Estimated by a model fitted to DFT

1. P4/mmm Ba2Nb5O9(001) on R-3m Pt3Te4(0001): ML-r2SCAN+rVV10 work of separation 1.09 J/m2
2. orthorhombic Pt$_{3}$Ge$_{2}$ (100)/rhombohedral AlF$_{3}$ (11$\bar{2}$0): ML-r2SCAN+rVV10 (remark: this method failed a lab check: work of separation) work of separation 0.39 J/m2
3. cubic RuAl (111)/rhombohedral Al$_{2}$O$_{3}$ (0001): ML-r2SCAN+rVV10 (remark: this method failed a lab check: work of separation) work of separation 1.7 J/m2
4. P3121 IrGe4(0001) on R-3m Sb(0001): ML-r2SCAN+rVV10 work of separation 0.9 J/m2
5. tetragonal Co$_{2}$B (101)/rock-salt PaAs (100): ML-r2SCAN+rVV10 work of separation 3.67 J/m2
6. tetragonal Ta$_{2}$Ni (101)/orthorhombic MgB$_{7}$ (010): ML-r2SCAN+rVV10 (remark: this method failed a lab check: work of separation) work of separation 4.45 J/m2
7. Im-3m Cr(111) on Fm-3m ZrO2(111): ML-r2SCAN+rVV10 (remark: this method failed a lab check: work of separation) work of separation 1.58 J/m2
8. MAX-phase Ti$_{2}$AlN (0001)/tetragonal Ba$_{4}$As$_{2}$O (101): ML-r2SCAN+rVV10 (remark: this method failed a lab check: work of separation) work of separation 1.66 J/m2